Surrogate-model predictions

Calculations on C replacing an O atom next to a P_Hf substitution in monoclinic HfO2 with ML-predicted HSE06 yield an equilibrium binding energy at the host's own trapped hole's level of 0.36 eV.
With estimated HSE06, we obtain for substitutional arsenic on the silicon sublattice paired with lanthanum in place of one silicon atom in c-Si an energy lowering upon pairing, As_Si(+1) + La_Si(0) → As_Si–La_Si(+1) of 0.69 eV.